| compound | case | functional | result |
|---|---|---|---|
| Tl(0001) on Hf-ended SrHfO3(010) (orthorhombic perovskite structure) | - | ML-r²SCAN+rVV10 with HSE06 band edges | electron barrier 2.24 eV |
| half-Heusler HoNiBi | at 300 K | ML-DFT (r2SCAN) | isotopically pure lattice thermal conductivity 10.6 W/(m K) |